Surrogate-model predictions

- PaN(111) [Fm-3m]/Pd16S7(110) [I-43m] junction: ML-r²SCAN+rVV10 work of separation 4.3 J/m²
- MnIr(110) [P4/mmm]/Ti3Ge(110) [I-4] junction: ML-r²SCAN+rVV10 work of separation 4 J/m²
- Cmcm Hf3AlN(010) on I41/amd WB(001): ML-r²SCAN+rVV10 work of separation 4.7 J/m²
- Pd7Se4(110) [P21212]/WB2(0001) [P63/mmc] junction: ML-r²SCAN+rVV10 work of separation 4 J/m²
- Sr2Nb5O9(001) [P4/mmm]/TmIn3(100) [Pm-3m] junction: ML-r²SCAN+rVV10 work of separation 1.3 J/m²
- Ti5Te4(100) [I4/m]/BaNb2O6(010) [C2221] junction: ML-r²SCAN+rVV10 (remark: this method failed a lab check: work of separation) work of separation 0.6 J/m²
- LaPt2(111) [Fd-3m]/Sr3SiO5(110) [P4/ncc] junction: ML-r²SCAN+rVV10 (remark: this method failed a lab check: work of separation) work of separation 1.7 J/m²
- Im-3m Li(111) on Pnnm FeP2(010): ML-r²SCAN+rVV10 (remark: this method failed a lab check: work of separation) work of separation 2.3 J/m²
- Mo(111) [Im-3m]/Nb3Sn(100) [Pm-3n] junction: ML-r²SCAN+rVV10 work of separation 4.8 J/m²
- Ca2PI(10-14) [R-3m]/Cu2O(110) [Pn-3m] junction: ML-r²SCAN+rVV10 work of separation 1.6 J/m²
- NbPd3(112) [I4/mmm]/Ga2O3(01-12) [R-3c] junction: ML-r²SCAN+rVV10 (remark: this method failed a lab check: work of separation) work of separation 2.5 J/m²
- CoSi(110) [P213]/Fe(110) [Im-3m] junction: ML-r²SCAN+rVV10 work of separation 3.9 J/m²
- Al3Sc(111)/B-ended aluminium diboride-type NbB2(0001): ML-r²SCAN+rVV10 (remark: this method has passed no lab check, and failed one on pairs that react) work of separation 3.1 J/m²
- P21/m MoTe2(001) on R-3m MoB2(01-12): ML-r²SCAN+rVV10 work of separation 1.3 J/m²
- Zr(10-11) [P63/mmc]/Rb2PtS2(011) [Immm] junction: ML-r²SCAN+rVV10 (remark: this method failed a lab check: work of separation) work of separation 1.3 J/m²
- Ta(110) [Im-3m]/In(001) [I4/mmm] junction: ML-r²SCAN+rVV10 work of separation 2.7 J/m²
- Cu3Sn(100) [Pmmn]/ZnPtF6(01-12) [R-3] junction: ML-r²SCAN+rVV10 (remark: this method failed a lab check: work of separation) work of separation 1 J/m²
- Nb5B6(010) [Cmmm]/SrGa4(101) [I4/mmm] junction: ML-r²SCAN+rVV10 work of separation 3.3 J/m²
- NiB(111) [Cmcm]/Mo2N(001) [I41/amd] junction: ML-r²SCAN+rVV10 work of separation 3.4 J/m²
- P-6m2 MoP(0001) on Fd-3m LaRh2(110): ML-r²SCAN+rVV10 work of separation 4 J/m²
- I4/mmm ZrH2(101) on P42/mnm MgH2(101): ML-r²SCAN+rVV10 (remark: this method failed a lab check: work of separation) work of separation 1.4 J/m²
- Bi4Ge3O12(100) [I-43d]/SrCO3(101) [Pnma] junction: ML-r²SCAN+rVV10 work of separation 0.5 J/m²
- Hf(0001)/Si-ended W5Si3-type Mo5Si3(110): ML-r²SCAN+rVV10 (remark: this method has passed no lab check, and failed one on pairs that react) work of separation 3.7 J/m²
- P63/mmc Ru(10-10) on I41/amd Mo2N(100): ML-r²SCAN+rVV10 work of separation 4.5 J/m²
- PbBr2(001) [Pnma]/ScNbO4(010) [P2/c] junction: ML-r²SCAN+rVV10 work of separation 0.4 J/m²
- MgCu2(111) [Fd-3m]/KPrS2(0001) [R-3m] junction: ML-r²SCAN+rVV10 (remark: this method failed a lab check: work of separation) work of separation 0.5 J/m²
- P4/mbm Hf3Ge2(100) on Im-3m Mo(100): ML-r²SCAN+rVV10 work of separation 4.6 J/m²
- RhTe(10-10) [P63/mmc]/MoS2(0001) [P63/mmc] junction: ML-r²SCAN+rVV10 (remark: this method failed a lab check: work of separation) work of separation 0.3 J/m²
- IrSi(010) [Pnma]/La(0001) [P63/mmc] junction: ML-r²SCAN+rVV10 work of separation 3.6 J/m²
- YSi2(001) [I41/amd]/SrS2(100) [I4/mcm] junction: ML-r²SCAN+rVV10 (remark: this method failed a lab check: work of separation) work of separation 1.1 J/m²
- Ti3Al(0001) [P63/mmc]/YSe(100) [Fm-3m] junction: ML-r²SCAN+rVV10 work of separation 1.9 J/m²
- Ti2GaC(0001) [P63/mmc]/CaTiO3(100) [Pnma] junction: ML-r²SCAN+rVV10 (remark: this method failed a lab check: work of separation) work of separation 3.2 J/m²